Surrogate-model predictions

surrogate r2SCAN+rVV10 gives cubic Co(110) on top of cubic KMgF3(110) (remark: this method failed a lab check: work of separation) a work of separation of 0.51 J/m².

surrogate r2SCAN+rVV10 predicts that cubic ScAl3(110) on top of tetragonal TaP(101) has a work of separation of 2.61 J/m².

surrogate r2SCAN+rVV10 predicts that monoclinic PbTi3O7(100) on top of cubic Sr3BiN(110) has a work of separation of 1.24 J/m².

surrogate r2SCAN+rVV10 predicts that P63/mmc V2AlC(0001) on I-42d CaGeN2(110) (remark: this method failed a lab check: work of separation) has a work of separation of 2.99 J/m².